Machine-learning estimates (not simulated directly):

## Ta6MnIn (Pm-3, No. 200)
ML-r2SCAN results
lightness (L*): 83.2

## AuYPt2 (P4/mmm, No. 123)
ML-r2SCAN results
lightness (L*): 81.8

## Hf3CuIn3Si2 (P-62m, No. 189)
ML-r2SCAN results
lightness (L*): 78.1

## TiVCo (Imma, No. 74)
ML-r2SCAN results
lightness (L*): 82.0

## Os6PtGa (Pm-3, No. 200)
ML-r2SCAN results
lightness (L*): 84.9

## Ba4In5Y (Pmmm)
ML-r2SCAN results
lightness (L*): 80.1

## LaY2C27 (Immm, No. 71)
ML-r2SCAN+rVV10 results
lightness (L*): 62.2

## DyNi2Se2 (I4/mmm)
ML-r2SCAN results
lightness (L*): 68.6

## SnHf2Zr7 (Immm)
ML-r2SCAN results
lightness (L*): 79.0

## SrCuGa (Pnma, No. 62)
ML-r2SCAN results
lightness (L*): 80.1

## La2Cu4Te4WAu (Cmcm, No. 63)
ML-r2SCAN results
lightness (L*): 72.5

## TaCa2Al (P4/mmm)
ML-r2SCAN results
lightness (L*): 79.4